Compound  Space group  System  Theory  Result
FeCo4Ir  P-6  (20-21)-oriented surface  ML-DFT-r2SCAN  work function φ 4.82 eV
Cu2AgTl  P4/mbm  -  ML-DFT-r2SCAN  formation enthalpy 0.16 eV per atom